Properties predicted by machine learning for materials that may not exist (not simulated directly):

We ran ML-HSE06 hybrid DFT on In9HgCs2Se9 (space group P-1) and found that its estimated min. direct gap is 1.5 eV.

When C16H10ZnN4O2 (space group P-1) is calculated with ML-r2SCAN+rVV10, the theoretical density is 1.7 g/cm3.

When Rh5Mg4Y (space group P4/mmm) is calculated with ML-r2SCAN meta-GGA, the width of the photon-energy range with hyperbolic dispersion is 0.00 eV.

We ran ML-r2SCAN+rVV10 shifted to the HSE06 gap on Sb3InS6 (space group P21/m) and found that its 589 nm birefringence is 0.5.

We ran ML-r2SCAN meta-GGA on ordered ScMg0.5Zn1.5 (space group P4/mmm) and found that its resistivity–mean free path product along the worst axis is 17 ×10⁻¹⁶ Ω m².

When Gd2ClO2F (space group P4/nmm) is calculated with ML-r2SCAN+rVV10 and HSE06, the optical polarizability is 10 Å³ per formula unit.

When a hexagonal WN (10-12)/orthorhombic PtSi (101) junction is calculated with ML-r2SCAN+rVV10, the contact potential across the interface is -0.7 eV.

When ordered Na1.5Rb0.5TiO4 (space group P-3m1) is calculated with ML-r2SCAN meta-GGA, the cohesive energy (E_coh) is 4.8 eV atom⁻¹.

When Ni3B2Mo5P2 (space group I4/mcm) is calculated with ML-r2SCAN meta-GGA, the absorptance averaged over the solar spectrum in the opaque limit is 39 %.

When PtSrClSi2 (space group I-4m2) is calculated with ML-r2SCAN meta-GGA, the luminous transmittance T_lum for a 10 nm thin film is 42 %.

We ran ML-r2SCAN meta-GGA on Pt2Ni3Ba (space group P6/mmm) and found that its L* value is 81.

We ran ML-HSE06 hybrid DFT on PaU3Ge8S16 (space group Pbam) and found that its estimated min. direct gap is 1.5 eV.

When Fe2AgO3 (space group P21/m) is calculated with ML-HSE06 hybrid DFT, the estimated min. direct gap is 1.8 eV.

We ran ML-r2SCAN meta-GGA on AuPt2NiCo2Sc2 (space group Pm) and found that its theoretical density is 12 g/cm3.

When monoclinic hilgardite (Ca2B5O9Cl·H2O) is calculated with ML-HSE06 hybrid DFT, the estimated min. direct gap is 7.3 eV.

When InAuPd6 (space group P4/mmm) is calculated with ML-r2SCAN meta-GGA, the imaginary part of the interband dielectric function at 1 eV is 32.